These calculated values have been blurred a little, so none is exact

monoclinic HfO2 (P2_1/c, no. 14), In_{Hf}–Si_{Hf} center; approximate HSE06 (remark: the host may rearrange around In_Hf–Si_Hf(+2); the host may rearrange around In_Hf(+1)); binding energy E_b for Fermi level at the host's own trapped hole's level (positive = bound) 0.58 eV
3C-SiC, As_{i} migration, 1+ charge state, unpaired electrons: 2; approximate HSE06 (remark: If the spin changes on the way, to 0 unpaired electrons, the barrier in r2SCAN could be as low as 3.18 eV; If the spin changes on the way, to 0 unpaired electrons, the barrier in HSE06 could be as low as 3.10 eV); 3D migration barrier 2.58 eV
α-Al2O3, N_{O}–Si_{Al} center; approximate HSE06; E(0/2-) - E_VBM 7.52 eV
monoclinic ZrO2 (P21/c), Ta on Zr's site next to a vacancy of O; approximate HSE06; E(2+/+) - E_VBM 3.98 eV